Predictions of a model fitted to DFT (not calculations):

According to ML-DFT-r2SCAN, V₇Ta₈WC₁₆ (P-1) has a shear modulus of 217 GPa.